Machine-learning estimates, not calculations

Compound	Method	Remark	Work of separation (WoS) [J m⁻²]
cubic CoGa(110) on top of fluorite CaF2(110)	ML-predicted r2SCAN+rVV10	this method failed a lab check: work of separation	0.6
cubic CoGa(110) on top of orthorhombic GeS(100)	ML-predicted r2SCAN+rVV10	this method failed a lab check: work of separation	1
bcc Cs(110) on top of orthorhombic PtGe2(101)	ML-predicted r2SCAN+rVV10	-	1
hcp Er(10-10) on top of tetragonal SrHCl(001)	ML-predicted r2SCAN+rVV10	this method failed a lab check: work of separation	0.5
tetragonal MoO2(100) on top of cubic Cu3Au(110)	ML-predicted r2SCAN+rVV10	-	1.3
Fm-3m Pb(110) on P42/mnm MgH2(100)	ML-predicted r2SCAN+rVV10	this method failed a lab check: work of separation	0.3
cubic TiRu(111) on top of cubic LaPt2(111)	ML-predicted r2SCAN+rVV10	-	3.4
rhombohedral Ni3Se2(01-12) on top of bcc Nb(110)	ML-predicted r2SCAN+rVV10	-	3
rhombohedral NaScO2(10-14) on top of tetragonal AgGaS2(110)	ML-predicted r2SCAN+rVV10	-	0.4
body-centered tetragonal In(101) on top of bcc V(100)	ML-predicted r2SCAN+rVV10	-	2.9
hexagonal YCu5(0001) on top of orthorhombic NiSi(001)	ML-predicted r2SCAN+rVV10	-	3.2
P4/mmm NbIr(110) on P63/mmc CuS(0001)	ML-predicted r2SCAN+rVV10	-	2.8